Surrogate-model predictions

[estimated r²SCAN+rVV10] Pm-3m Ti3InN(111) on P63/mcm Nb5N6(0001): work of separation = 2.4 J/m²